Machine-learning estimates for known or invented materials (not first-principles results).

ZrSc2TaCuIrC2 in P4/nmm, No. 129 | ML-r²SCAN | bulk modulus: 178 GPa
ThGaSn2 in P-6m2, No. 187 | ML-r²SCAN | shear modulus: 32.9 GPa
β-Al0.5Ga1.5O3/β-Al0.5In0.25Ga1.25O3 on β-Al0.25Ga1.75O3(010) | an ML model of a dielectric-dependent hybrid with spin–orbit coupling (remark: this method failed a lab check) | electron barrier from the first layer into the second: -0.28 eV
ScB2/Si (110) interface, with interfacial La | ML-r2SCAN with HSE06 band edges (remark: this method failed a lab check) | electron barrier: 0.43 eV